Estimates, from a fitted model

Columns: ML-estimated melting point [K]; ML-estimated shear modulus [GPa]
Li2FeSiS4: 1258 21.8
Hg5GaCoTe8: 874 15.8
TbGa13: 651 33.6
TmSc: 1655 30.4
AlH9C3 (P42/n): 313 6.2
Eu3B4S9: 1221 23.3
Hf11In10: 1846 59
CsW: 1021 8.4
EuRb2: 507 1.72
TlTe2Cl5: 517 8.1
NaGaCl4: 504 5.7
K3TbI6: 898 5.7
SiTl2: 581 10.9
CeHf2Te6: 1605 18.4
Cs0.76Rb1.24: 328 0.82
FeBi3: 692 19.1
As2Mn3SSe: 1135 30.3
Tl9SbSe6 (I4/mcm): 741 10.2
SrCu: 877 9.9
Ho26Ru8Ga9: 1287 34.4
DyHoMgIn: 1324 29.3
TmOF: 2378 74
YbTiAl: 1337 37.5
GdNa: 896 9.4